Estimates for ideal, clean interfaces

Compound & Theory & Remark & Work of separation [J/m2] \\
\hline
Os(0001) grown on TlBiS2(0001) & ML-estimated r2SCAN+rVV10 & this method failed a lab check: work of separation & 0.93 \\
Co2Si(001) grown on WTe2(001) & ML-estimated r2SCAN+rVV10 & - & 1.02 \\
Pm-3m TbHg(100) on I41/amd NbBO4(110) & ML-estimated r2SCAN+rVV10 & this method failed a lab check: work of separation & 2.68 \\
NiGe(001) grown on MgB2(10-10) & ML-estimated r2SCAN+rVV10 & - & 2.75 \\